These calculated values have been blurred a little, so none is exact

Calculations on Zr occupying one Hf site and La occupying one Hf site on neighbouring sites in HfO2 in Pca21 with approximate HSE06 (remark: the host may rearrange around La_Hf–Zr_Hf(+1); the host may rearrange around La_Hf(+1)) yield a binding energy (positive if they attract) (La_Hf(+1) + Zr_Hf(0) → La_Hf–Zr_Hf(+1)) of -0.37 eV.